A fitted model's guesses for real and hypothetical materials

According to ML-HSE06, B25C6N25 (Imm2) has an electronic contribution to the dielectric constant of 4.48. At the ML-r2SCAN+U and HSE06 level, orthorhombic Rb3CeZr2TiF18 (Imm2) shows an electronic contribution to the dielectric constant of 2.14. At the ML-r2SCAN0 level, HoGeF7 (P21) shows an electronic contribution to the dielectric constant of 2.06. At the ML-HSE06 level, tetragonal CaSnF6 (P42/mcm) shows an electronic contribution to the dielectric constant of 1.88. According to ML-r2SCAN, NaSr4Mo2B8O18N3 (P42nm) has an electronic contribution to the dielectric constant of 3.14. According to ML-r2SCAN, rhombohedral GaPF6 (R-3) has a high-frequency dielectric constant ε∞ (r2SCAN) of 2.32. At the ML-HSE06 level, monoclinic Li3MnAsO6 (C2) shows an electronic contribution to the dielectric constant of 3.97. At the ML-r2SCAN and r2SCAN+rVV10 level, rhombohedral KYSeS (R3m) shows an electronic contribution to the dielectric constant of 4.79.